Surrogate-model predictions

| Crystal | Space group | Case | Method | Remark | (2+/+) defect level above the top of the valence band [eV] |
|---|---|---|---|---|---|
| IGZO (InGaZnO4) | P2/m, No. 10 | Re on the Ga site complexed with Mg on the Ga site (Re_Ga–Mg_Ga), an ordered alloy | surrogate HSE06 hybrid DFT | shallow levels aren't counted | 2.13 |